Machine-learning estimates for known or invented materials.

CdSe/Hg0.25Zn0.75Te on GaSb(001) by ML-HSE06 with spin–orbit coupling (remark: this method failed a lab check) => CBO (Hg0.25Zn0.75Te relative to CdSe) 0.83 eV